{"compound": "rhombohedral Er4Bi2WO12", "space_group": "R3m", "method": "ML-r²SCAN+rVV10", "direction-averaged coefficient of linear thermal expansion (CLTE) at 300 K [ppm/°C]": 6}
{"compound": "bilayer ZnTeO3(H2O)", "method": "ML-r²SCAN+rVV10", "remark": "this method failed a lab check", "work of separation [J m-2]": 0.38}
{"compound": "BeO (10-10)/ZrSe2 (0001) heterointerface, lattice match 2", "method": "ML-r²SCAN+rVV10 with HSE06 band edges", "valence band lineup (film measured from the substrate) [eV]": -2.4}
{"compound": "monoclinic Ba2ZnO3", "space_group": "C2/c", "system": "(110) face", "method": "ML-r²SCAN", "valence band maximum below the vacuum level [eV]": 3.3}
{"compound": "tetragonal AlHfSbO6", "space_group": "P42nm", "system": "(110) face", "method": "ML-r²SCAN", "E_surf [J m-2]": 1.3}
{"compound": "Pb (110) contact to monolayer SnS2", "method": "ML-r²SCAN+rVV10", "unrelaxed work of separation W_sep [J m-2]": 0.5}
{"compound": "amorphous Hf0.62Ta0.32Zr0.06O2.16", "method": "ML-r²SCAN+rVV10", "remark": "a learned potential made the glass", "Young's modulus [GPa]": 132}
{"compound": "PbHf0.25Ti0.75O3/Y0.5Bi0.5GaO3 on SrTiO3(001)", "method": "an ML model of a dielectric-dependent hybrid + SOC", "remark": "this method failed a lab check", "valence band lineup (first layer measured from the second layer) [eV]": 0.1}